Machine-learning estimates, not calculations

With surrogate HSE06, we obtain for a nearest-neighbor N(O)–N(i) pair in ferroelectric orthorhombic HfO2 (remark: shallow levels aren't counted) a (+4/+2) defect level above the top of the valence band of 1.4 eV.